Predictions of a model fitted to DFT for real and hypothetical materials (not calculations):

ML-r2SCAN+rVV10 gives a hexagonal MoP(10-10)/rhombohedral RbIO3(11-20) junction (remark: this method failed a lab check) a work of interfacial separation of 0.45 J/m^2. ML-r2SCAN with HSE06's shift gives non-crystalline 48Al2O3-33Ta2O5-19Y2O3 (mol%) (remark: a learned potential made the glass; this method failed a lab check) a predicted Tauc-plot optical bandgap of 5.05 eV. ML-r2SCAN with HSE06 band edges gives the interface between Ti5Sn3 and 4H-SiC(0001) (remark: this method failed a lab check) a Φ_Bn of 0.90 eV. ML-r²SCAN gives the (0001) surface of Zr4C2AsS (P-6m2) an E_vac − E_F of 5.12 eV. ML-r2SCAN+rVV10 with HSE06 band edges gives the hexagonal TaB2(0001)/hexagonal AlN(0001)A interface, fit 2 (remark: this method failed a lab check) a Φ_Bn of 2.57 eV. ML-r²SCAN predicts that cubic Sr4NaB3N6 (Im-3m) (at 300 K) has a lattice contribution to thermal conductivity in the isotopically pure limit of 3.7 W m-1 K-1. ML-r2SCAN with HSE06 band edges gives the interface between Ti3Ga and SiGe(110) (remark: this method failed a lab check) a Φ_Bn of 0.52 eV. ML-HSE gives Sb on Te's site in Tb4Ag4Te7S (P-1) (remark: further charges may be stable; 4f levels left out) a charge-state transition level (0/-) referenced to the VBM of 0.12 eV. ML-HSE predicts that monoclinic Rb2CO3 (P2_1/c) has an electronic dielectric constant of 2.27. ML-r²SCAN predicts that cubic Cu4MnMg (F-43m) has a modulus of rigidity of 52 GPa. ML-HSE06 + SOC gives InGaSb (43.75% In)/In0.375Ga0.625As0.3125Sb0.6875 grown on In0.25Al0.75Sb(110) (remark: this method failed a lab check) a band offset VBM(In0.4375Ga0.5625Sb) − VBM(In0.375Ga0.625As0.3125Sb0.6875) of 0.10 eV. ML-r2SCAN with hybrid band edges predicts that amorphous Al0.5Sn0.5O1.5N0.17 on AlGaAs2 (remark: a learned potential made the glass; this method failed a lab check) has a band offset CBM(Al0.5Sn0.5O1.5N0.17) − CBM(AlGaAs2) of -0.80 eV. ML-HSE predicts that monoclinic Li2Ge5Bi5Pd3Se9S6 (P2_1/m) has a predicted VBM–CBM gap of 0.00 eV. ML-r2SCAN+rVV10 gives a tetragonal NbIr(100)/rhombohedral InSe(0001) junction (remark: this method failed a lab check) a work of interfacial separation of 1.95 J/m^2. ML-r²SCAN predicts that amorphous Pb34Si22Hf23Ga21 oxide (remark: a learned potential made the glass) has a static relative permittivity of 14.6. ML-r2SCAN with HSE06 band edges gives N_{O} in orthorhombic Ca2BiO6P (Cmc2_1) (remark: further charges may be stable) a charge-state transition level (0/-) referenced to the VBM of 1.69 eV.